According to ML-r2SCAN, MgLi<sub>2</sub>Cl<sub>4</sub> (Fd-3m) has a heat of formation of -2.10 eV/atom.

According to ML-r2SCAN, AgMg<sub>6</sub>Hf<sub>2</sub>Li<sub>3</sub> (Fm-3m) has a heat of formation of 0.04 eV/atom.

According to ML-r2SCAN, SnSrF<sub>4</sub> (C2/c) has a heat of formation of -3.30 eV/atom.

According to ML-r2SCAN, Ir<sub>5</sub>TiAs (P4/mmm) has a heat of formation of -0.46 eV/atom.